Machine-learning estimates, not calculations

{"formula": "R-3m Pt2Te3(0001)/Pnma Pt2Ge3(001) junction", "xc": "ML-predicted r2SCAN+rVV10", "W_sep [J m-2]": 0.82}
{"formula": "Fm-3m ThP(100)/P6_3/mcm Zr5Ge3(10-10) junction", "xc": "ML-predicted r2SCAN+rVV10", "W_sep [J m-2]": 2.56}
{"formula": "Pnma SrH2(001)/I4/mcm SrS2(100) junction", "xc": "ML-predicted r2SCAN+rVV10", "W_sep [J m-2]": 1.07}
{"formula": "Pnma Ru4Si3(001)/Pnma NdGaO3(100) junction", "xc": "ML-predicted r2SCAN+rVV10", "remark": "this method failed a lab check: work of separation", "W_sep [J m-2]": 2.31}